Machine-learning estimates, not calculations

Calculations on the (Ni_i + Li_Mg) complex in MgO with surrogate HSE06 (remark: shallow levels aren't counted) yield a transition level above valence band (0/-1) of 4.67 eV.
Calculations on the (Li_i + Ca_Si) complex in beta-Si3N4 in P6_3/m with ML-HSE06 (remark: shallow levels aren't counted) yield a transition level above valence band (0/-1) of 1.24 eV.
Calculations on the (Ti_Ga + Sc_Ga) complex in GaN with estimated HSE06 (remark: shallow levels aren't counted) yield a transition level above valence band (+1/0) of 2.85 eV.
With ML-predicted HSE06, we obtain for the (O_i + Ga_Zr) complex in monoclinic ZrO2 (remark: shallow levels aren't counted) a transition level above valence band (+2/+1) of 0.54 eV.
Calculations on the (Cu_i + B_Al) complex in α-Al2O3 with estimated HSE06 (remark: shallow levels aren't counted) yield a transition level above valence band (0/-1) of 6.39 eV.
Calculations on the (Mg_La + F_O) complex in rhombohedral LaAlO3 with ML-predicted HSE06 (remark: shallow levels aren't counted) yield a transition level above valence band (+1/0) of 0.25 eV.
Calculations on Ti on Si's site next to interstitial K in 4H-SiC in P63mc with ML-predicted HSE06 (remark: shallow levels aren't counted) yield a transition level above valence band (+1/0) of 2.45 eV.
Calculations on the (Zn_C + Si_C) complex in C in Fd-3m with surrogate HSE06 (remark: shallow levels aren't counted) yield a transition level above valence band (-1/-2) of 4.33 eV.
With ML-HSE06, we obtain for Si on Y's site next to Te on O's site in cubic Y2O3 in Ia-3 (remark: shallow levels aren't counted) a transition level above valence band (-2/-3) of 5.62 eV.
With surrogate HSE06, we obtain for the (Zn_Al + As_N) complex in AlN (remark: shallow levels aren't counted) a transition level above valence band (+3/+2) of 0.55 eV.
Calculations on the (Va_O + P_Ga) complex in β-Ga2O3 in C2/m with ML-predicted HSE06 (remark: shallow levels aren't counted) yield a transition level above valence band (+4/+2) of 2.3 eV.
Calculations on the (Ta_Hf + Lu_Hf) complex in ferroelectric orthorhombic HfO2 with ML-HSE06 (remark: shallow levels aren't counted) yield a transition level above valence band (0/-1) of 4.82 eV.
Calculations on the (W_La + S_O) complex in A-type La2O3 with ML-predicted HSE06 (remark: shallow levels aren't counted) yield a transition level above valence band (+5/+3) of 1.56 eV.
With ML-predicted HSE06, we obtain for the (H_i + Cu_i) complex in low quartz (SiO2) (remark: shallow levels aren't counted) a transition level above valence band (0/-2) of 7.19 eV.
With ML-estimated HSE06, we obtain for Nb on Ge's site next to interstitial C in zinc-blende SiGe in F-43m (an ordered alloy) (remark: shallow levels aren't counted) a transition level above valence band (0/-1) of 0.56 eV.
With ML-predicted HSE06, we obtain for the (Sn_In + P_In) complex in InGaZnO4 in P2/m (ordered alloy structure) (remark: shallow levels aren't counted) a transition level above valence band (+3/+1) of 2.5 eV.